Machine-learning estimates, not calculations

{"formula": "MgO", "sg": "Fm-3m", "case": "Ag substituting for Mg paired with an extra Co atom between lattice sites at nearest-neighbour distance", "xc": "ML-HSE06", "remark": "shallow levels aren't counted", "position of the +1/0 level above the VBM [eV]": 3.53}
{"formula": "4H-SiC", "sg": "P63mc", "case": "Ge on Si's site next to Sb on C's site", "xc": "ML-HSE06", "remark": "shallow levels aren't counted", "location of ε(+2/+1) above the valence band edge [eV]": 0}
{"formula": "α-Al2O3", "case": "one Ba atom in place of a host Al atom next to one Co atom in an interstitial position", "xc": "estimated HSE06", "binding energy when E_F lies at mid-gap [eV]": 0.74}
{"formula": "fluorite CaF2", "case": "nearest-neighbor pair of a Sn_Ca substitution and substitutional phosphorus on the fluorine sublattice", "xc": "ML-predicted HSE06", "remark": "shallow levels aren't counted", "+6/+4 level relative to the VBM [eV]": 2.24}
{"formula": "HfZrO4", "sg": "Pc", "case": "As_O-W_Hf pair, an ordered alloy", "xc": "surrogate HSE06", "complex binding energy for total charge +5 [eV]": -0.24}
{"formula": "bixbyite In2O3", "case": "missing oxygen atom paired with an extra, interstitial beryllium atom", "xc": "ML-HSE06", "binding energy (positive if they attract) (between neutral defects) [eV]": 0.09}
{"formula": "SiGe, ordered as zinc blende (the real alloy is random)", "case": "S substituting for Ge next to an extra, interstitial Li atom", "xc": "surrogate HSE06", "remark": "shallow levels aren't counted", "+2/+1 ionization level above the VBM [eV]": 0.08}
{"formula": "InGaZnO4", "sg": "P2/m", "case": "Cd on the Zn site paired with Sn at a Ga site, an ordered alloy", "xc": "estimated HSE06", "binding energy (positive if they attract) (Cd_Zn(0) + Sn_Ga(+1) → Cd_Zn–Sn_Ga(+1)) [eV]": 0.01}
{"formula": "monoclinic ZrO2", "case": "nearest-neighbour configuration of the Ca-on-Zr substitution and Zn on the Zr sublattice", "xc": "surrogate HSE06", "binding energy of the -1 complex [eV]": 1.2}
{"formula": "wurtzite BeO", "case": "Re at a site normally held by Be immediately neighbouring the Li_Be substitutional defect", "xc": "estimated HSE06", "binding energy for Li_Be(-1) + Re_Be(+2) → Li_Be–Re_Be(+1) [eV]": 1.3}
{"formula": "baddeleyite-type HfO2", "case": "potassium in place of one hafnium atom paired with a Mn_Hf substitution", "xc": "estimated HSE06", "binding energy (positive if they attract) (K_Hf(0) + Mn_Hf(+1) → K_Hf–Mn_Hf(+1)) [eV]": 1.01}
{"formula": "InP", "case": "W_i, q = 0, zinc-blende", "xc": "surrogate r2SCAN", "hopping barrier for long-range diffusion [eV]": 1.12}
{"formula": "wurtzite ZnO", "case": "substitutional Ag on the Zn sublattice next to a Be atom occupying a Zn site", "xc": "estimated HSE06", "binding energy in the neutral charge state [eV]": 0.32}
{"formula": "quartz-type GeO2", "case": "nearest-neighbor pair of interstitial Mn and substitutional F on the O sublattice", "xc": "ML-estimated HSE06", "remark": "shallow levels aren't counted", "transition level above valence band (0/-1) [eV]": 5.37}
{"formula": "anatase TiO2", "case": "complex of In occupying one Ti site and the Li interstitial at nearest-neighbour separation", "xc": "surrogate HSE06", "defect-pair binding energy for In_Ti(0) + Li_i(+1) → In_Ti–Li_i(+1) [eV]": 0.08}
{"formula": "zircon-type ZrSiO4", "case": "C_Si-H_i complex", "xc": "ML-predicted HSE06", "defect-pair binding energy for C_Si(+1) + H_i(+1) → C_Si–H_i(+2) [eV]": 0.2}